Output of a DFT surrogate for known or invented materials.

Task: estimate the ML-HSE06 + SOC result for the In0.1875Ga0.8125N–In0.375Al0.625N heterointerface, strained to GaN (0001) (remark: this method failed a lab check).
Answer: ΔE_c (In0.375Al0.625N relative to In0.1875Ga0.8125N) 0.1 eV

Q: What does ML-HSE06 + SOC give for the Al0.6875Ga0.3125As0.4375Sb0.5625–AlAs heterointerface, strained to AlSb (001) (remark: this method failed a lab check)?
A: The ΔE_c (AlAs relative to Al0.6875Ga0.3125As0.4375Sb0.5625) is -0.4 eV.

Q: What does ML-HSE06 + SOC give for In0.3125Al0.3125Ga0.375As0.3125Sb0.6875/InP on InP(001) (remark: this method failed a lab check)?
A: The ΔE_c (InP relative to In0.3125Al0.3125Ga0.375As0.3125Sb0.6875) is -0.5 eV.

Q: What does ML-HSE06 + SOC give for the In0.5625Ga0.4375P–AlP heterointerface, strained to AlP (110) (remark: this method failed a lab check)?
A: The ΔE_c (AlP relative to In0.5625Ga0.4375P) is -0.2 eV.

Q: What does ML-HSE06 + SOC give for the GaAs0.3125Sb0.6875–Cd0.5625Mg0.4375S0.0625Se0.9375 heterointerface, strained to InP (001) (remark: this method failed a lab check)?
A: The ΔE_c (Cd0.5625Mg0.4375S0.0625Se0.9375 relative to GaAs0.3125Sb0.6875) is -0.2 eV.

Task: estimate the ML-HSE06 + SOC result for the Si0.03125Ge0.96875–Zn0.1875Mg0.8125S heterointerface, strained to Si0.25Ge0.75 (001) (remark: this method failed a lab check).
Answer: ΔE_c (Zn0.1875Mg0.8125S relative to Si0.03125Ge0.96875) 0.3 eV

Task: estimate the ML-HSE06 + SOC result for the GaAs–In0.1875Al0.4375Ga0.375P heterointerface, strained to GaAs (001) (remark: this method failed a lab check).
Answer: ΔE_c (In0.1875Al0.4375Ga0.375P relative to GaAs) 0.0 eV

Q: What does ML-HSE06 + SOC give for the Si0.15625Ge0.84375–Si0.71875Ge0.28125 heterointerface, strained to Si0.75Ge0.25 (001) (remark: this method failed a lab check)?
A: The ΔE_c (Si0.71875Ge0.28125 relative to Si0.15625Ge0.84375) is -0.3 eV.